Predictions of a model fitted to DFT for real and hypothetical materials (not simulated directly)

We ran ML-r2SCAN+rVV10 on SrGa₂UCl₈ (space group P2/m) and found that its predicted lowest direct bandgap is 0.92 eV. When Mn₂FeGaMo₂O₈ (space group Pmma) is calculated with ML-r2SCAN+U, the predicted lowest direct bandgap is 1.80 eV. When Ca₈As₂S₅ (space group C2/m) is calculated with ML-hybrid DFT (HSE06), the predicted lowest direct bandgap is 1.64 eV. When NaSmS₂ (space group R3̄m) is calculated with ML-r2SCAN+rVV10 (remark: 4f levels left out), the predicted lowest direct bandgap is 3.24 eV. We ran ML-hybrid DFT (HSE06) on Ga₃Ag₃Se₄S₂ (space group P6₃/m) and found that its predicted lowest direct bandgap is 1.59 eV. We ran ML-hybrid DFT (HSE06) on MgLiF₅ (space group C2/c) and found that its predicted lowest direct bandgap is 4.25 eV. We ran ML-r2SCAN+rVV10 on ZnScInSe₄ (space group P2₁/c) and found that its predicted lowest direct bandgap is 1.30 eV. When Mg₄In₂As₃I₅ (space group Pmm2) is calculated with ML-DFT (r2SCAN), the predicted lowest direct bandgap is 1.38 eV. We ran ML-DFT (r2SCAN) on ZnZrTeO₆ (space group P3̄1c) and found that its predicted lowest direct bandgap is 3.14 eV. We ran ML-r2SCAN+rVV10 on Y2Lu8Hf3Se21 (space group Cmce) and found that its predicted lowest direct bandgap is 1.47 eV. When CsCuPu₂S₄ (space group Cmcm) is calculated with ML-hybrid DFT (HSE06), the predicted lowest direct bandgap is 1.40 eV. When SnBi6H2Se3O12 (space group Pmma) is calculated with ML-optB86b-vdW, the predicted lowest direct bandgap is 1.46 eV.